Rough figures, taken from calculations and perturbed at random

formula	symmetry	system	method	remark	result
wurtzite GaN	P6₃mc, #186	Cd–Sc complex (CdGa–ScGa)	approximate hybrid DFT (HSE06)	-	E_bind (energy cost of separating the pair) for Cd_Ga (q = -1) + Sc_Ga (q = 0) -> (Cd_Ga–Sc_Ga) (q = -1) 0.07 eV
zinc-blende GaP	F-43m	N on P's site	approximate hybrid DFT (HSE06)	at or just beyond a band edge in HSE06	(0/-) defect level above the top of the valence band 2.43 eV
monoclinic HfO₂	-	S–Sn complex (SO–SnHf)	approximate hybrid DFT (HSE06)	a level of S_O–Sn_Hf may be missing	E_bind (energy cost of separating the pair) for S_O (q = 0) + Sn_Hf (q = -2) -> (S_O–Sn_Hf) (q = -2) 0.99 eV
sinoite (N₂OSi₂)	-	C–C complex (CN–CN)	approximate hybrid DFT (HSE06)	-	E_bind (energy cost of separating the pair) for neutral pair from neutral constituents 0.42 eV
monoclinic O₂Zr	P2₁/c, #14	Ga–N complex (GaZr–NO)	approximate hybrid DFT (HSE06)	-	(4+/3+) defect level above the top of the valence band 0.85 eV
bixbyite In₂O₃	Ia3̄, #206	Hf–vacancy complex (HfIn–VO)	approximate hybrid DFT (HSE06)	-	(3+/2+) defect level above the top of the valence band 2.29 eV
β-Ga2O3	C2/m	C on O's site next to F on O's site	approximate hybrid DFT (HSE06)	-	E_bind (energy cost of separating the pair) for C_O (q = 0) + F_O (q = +1) -> (C_O–F_O) (q = +1) 0.31 eV
alpha-Al2O3	R-3c	C on O's site next to Ge on Al's site	approximate hybrid DFT (HSE06)	C_O–Ge_Al(+7) can rearrange into a lower defect; C_O–Ge_Al(+7) is lower with its parts further apart; C_O–Ge_Al(+7) may not be converged; the host may rearrange around C_O–Ge_Al(+7); C_O(+6) may not be converged	E_bind (energy cost of separating the pair) for C_O (q = +6) + Ge_Al (q = +1) -> (C_O–Ge_Al) (q = +7) -3.23 eV